Learned estimates of DFT results (not simulated directly):

ML-r2SCAN meta-GGA run on Pt in Fm3̄m, no. 225, dilute limit of Ba doping finished: heat of solution from its element = 1.4 eV
ML-HSE06 hybrid DFT run on Bi₂MoO₆ in Aea2, no. 41 finished: electronic permittivity = 5.4
ML-r2SCAN meta-GGA run on Ca2ZnO3 in P-3m1, neutral O vacancy, O-rich finished: formation energy = 5.6 eV
ML-r2SCAN meta-GGA run on Rb3Nb3O6(BO3)2 in P31m finished: electronic permittivity = 4.0
ML-r2SCAN+rVV10 run on Al(001) on ZrSi2(111) (C49 structure) (remark: this method failed a lab check) finished: work of separation = 1.9 J/m²
ML-HSE06+D3 run on NaTlCuCl₆ in C2, no. 5 finished: formation energy = -1.1 eV/atom
ML-HSE06 hybrid DFT run on As₂₄S₂₂Se₅₄ glass (remark: a learned potential made the glass) finished: estimated gap without tail states = 2.3 eV
ML-HSE06 + SOC run on GaP–InGaAs (75% In) heterointerface, coherently strained to (110)-oriented AlAs (remark: this method failed a lab check) finished: electron barrier from the first layer into the second = -0.5 eV
an ML model of a dielectric-dependent hybrid + SOC run on KTa₀.₅Nb₀.₅O₃–Ba₀.₅Pb₀.₅TiO₃ heterointerface, coherently strained to (001)-oriented SrTiO₃ (remark: this method failed a lab check) finished: hole barrier from the first layer into the second = -1.1 eV
ML-r2SCAN meta-GGA run on Fe₄SiB₂Pd₆Rh₆ in P6̄c2, no. 188 finished: estimated band gap = 0.0 eV
ML-HSE06 + SOC run on AlGaN (62.5% Al)–InGaN (6.25% In) heterointerface, coherently strained to (101̄0)-oriented Al₀.₁₈₇₅Ga₀.₈₁₂₅N (remark: this method failed a lab check) finished: hole barrier from the first layer into the second = -0.5 eV
ML-r2SCAN+rVV10 run on KRbBiCl₅ in P1, no. 1 finished: hole mass = 2.6 m_e